Source of all values: a machine-learned model estimating the named method's output, not calculations or measurements. Some random noise has been added.

Entry for Cd on Ge's site next to Pd on Ge's site in zinc-blende SiGe (F-43m, an ordered alloy): surrogate HSE binding energy for neutral defects (isolated defects minus complex) = 0.23 eV.
The surrogate r2SCAN+rVV10 number for the separation energy per unit area (after relaxation, impurity kept on the side that minimizes the energy) of La(001) bonded to anti-CdI2-type Nb₂C(011̄1) with H at a coverage of 1 ML in between (remark: this method has passed no lab check, and failed one on pairs that react) is 2.2 J/m^2.
According to surrogate HSE, the binding energy (positive if they attract) (between neutral defects) for substitutional strontium on the germanium site next to an iron interstitial defect in zinc-blende SiGe (ordered alloy) equals 2.3 eV.
The value we adopt for the surrogate HSE binding energy (positive = bound) for neutral pair from neutral constituents of the aluminum-molybdenum pair (Alᵢ–Mo_Si) in Si-I is about 2.7 eV.
Here the impurity-modified work of separation for Ti-terminated 312 MAX-type Ti₃SiC₂(0001) coated with TiN(001), with 0.32 ML of B at the boundary (remark: not checked against measurements) is given by surrogate r²SCAN as 3.24 J/m^2.
The surrogate HSE data give the binding energy (positive if they attract) (between neutral defects) for the (La_Ga–V_Sb) defect complex in GaSb as 2.2 eV.
For an interface holding an amount of H equivalent to 0.42 ML between Cr(110) and C-terminated tungsten carbide-type WC(0001) (remark: not checked against measurements), the surrogate r²SCAN separation energy per unit area (after relaxation, impurity kept on the side that minimizes the energy) is 6.02 J/m^2.
At the surrogate HSE level, the E_bind (neutral pair from neutral constituents, isolated defects minus complex) for the sodium interstitial neighboring the zirconium interstitial in anatase TiO2 is about 0.1 eV.
For the Ba-H pair (Ba_Si–H_i) in alpha-quartz silica, we find the surrogate HSE E_bind (positive if bound) for neutral defects to be 6.9 eV.
The surrogate r²SCAN interfacial dopant segregation energy for interstitial Mn at the interface that Si(111) forms with V₃B₂ (relaxed from COD 1510850) (remark: an idealized interface) is -3.43 eV.
For reference, the surrogate HSE interstitial detachment energy (cost of moving the added interstitial far from the cluster, all species neutral) for a vacancy whose nearest neighbours include one Zn in diamond cubic elemental silicon (Fd-3m, cubic) with an interstitial Al atom attached is about 4.6 eV.
Using surrogate r²SCAN, we find that the relaxed adhesion energy (work per area to split the interface, minimized over which surface keeps the impurity) for a film of Cu(001) on B-terminated aluminium diboride-type TaB₂(0001) with 11.4 atoms/nm² of Ti at the interface (remark: not checked against measurements) is 3.94 J/m^2.
For the interfacial segregation energy for the Ge_Si substitutional defect at the boundary between Si(111) and a film of ScIr (remark: an idealized interface), the surrogate r²SCAN value is about -0.3 eV.
Using surrogate r²SCAN, we find that the bulk-to-interface segregation energy for interstitial Mn at the boundary between Ge(001) and a film of MoNi₄ (remark: an idealized interface) is -2.6 eV.
Applied to a substitutional N impurity at the O site adjacent to a substitutional Ni impurity at the Al site in θ-Al2O3 (C2/m), surrogate HSE gives the binding energy (energy cost of separating the pair) for neutral defects as 1.2 eV.
Based on surrogate HSE, the E_bind (energy released on pairing) for neutral pair from neutral constituents for a pair made of P on a lattice site and a N interstitial defect in α-germanium is estimated at about 1.70 eV.
The entry for tugarinovite-type MoO₂(010) covered first with S at 0.20 monolayer coverage and then with Nb(110) (remark: not checked against measurements) records the surrogate r²SCAN relaxed adhesion energy (work per area to split the interface, minimized over which surface keeps the impurity) as about 1.7 J/m^2.
